SrRuH8 [#142] by ML-r2SCAN => static permittivity 10.3
C16H13Br [#2] by ML-HSE06 => estimated band gap 3.60 eV
amorphous Nb77La23 oxide by ML-r2SCAN+rVV10 (remark: a learned potential made the glass) => formation energy -3.08 eV/atom
P41212 TeO2(101) on P63/mmc Ti2AlN(0001) by ML-r2SCAN+rVV10 (remark: this method failed a lab check) => work of separation 5.39 J/m²
ordered In1.5Ga0.5O3 [#206] by ML-r2SCAN => electronic permittivity 4.34
Li in Mo at 850 K by ML-r2SCAN => free energy of segregation to grain boundaries -0.56 eV
LaSn3MoNO10 [P1] by ML-r2SCAN+U => energy of formation -1.97 eV/atom
MnHfTiN3 [#12] by ML-r2SCAN => energy of formation -1.50 eV/atom
ordered AgIn0.5Al0.5Te2 [#82], calculated at 300 K by ML-r2SCAN+rVV10 => isotopically pure lattice thermal conductivity 1.41 W/(m K)
Y6In6As2Se21 [R-3m], interstitial Se, in the growth that favours it most by ML-r2SCAN with HSE06 band edges (remark: further charges may be stable) => formation energy with Fermi level in mid gap 0.84 eV
ZrTeO [#28], O_Zr + Zr_O antisite pair, charge: 0 by ML-r2SCAN => energy to exchange two nearby atoms 8.70 eV
MgCd2Te3 (211) [#44] by ML-r2SCAN+rVV10 => surface energy 0.44 J/m2